Neural-network predictions for real and hypothetical materials (not first-principles results)

| Formula | Symmetry | Case | Theory | Result |
|---|---|---|---|---|
| (010) orthorhombic BaPdAs$_4$ surface | Cmcm | - | ML-RPBE | surface energy 0.3 J m⁻² |
| GdNiMg | P-62m | - | ML-GGA-PBEsol | room-temperature resistivity 53 uOhm cm |
| monoclinic ordered Sr$_{0.4}$Ca$_{0.6}$S$_3$ | C2 | - | ML-r²SCAN | E$_f$ -1.2 eV/atom |
| hexagonal Ru | P6$_3$/mmc | dilute Mn solute | ML-r²SCAN | solution enthalpy referenced to the pure solute element 0.1 eV |